Within ML-r²SCAN, orthorhombic AuNi2Y6 (space group Immm) is found to have an incompressibility of 62 GPa. orthorhombic ZnHo4S2 (space group Cmcm) was studied in ML-r²SCAN, where its electron-phonon resistivity at 300 K equals 87 uOhm cm. a film of TiSe on AlGaSb2(001) was studied in ML-r2SCAN with HSE06 band edges (remark: this method failed a lab check), where its n-type Schottky barrier height equals 0.7 eV. Within ML-r²SCAN, a film of Ti3Cu4 on AlN(000-1) is found to have an interfacial energy per unit area (γ_int) of 1.8 J m⁻². tetragonal MoWNb (space group I4mm) was studied in ML-PBEsol, where its incompressibility equals 262 GPa. amorphous 62GeO2–33TiO2–5ZnO (mol%) was studied in ML-r2SCAN+rVV10 (remark: a learned potential made the glass), where its E_form equals -2.2 eV atom⁻¹. Within ML-r²SCAN, orthorhombic PbPd7Zr5HfY (space group Pmm2) is found to have an incompressibility of 132 GPa. Within ML-r²SCAN, a dilute Mn impurity in body-centered cubic Al is found to have an E_sol relative to the pure solute element of -0.7 eV.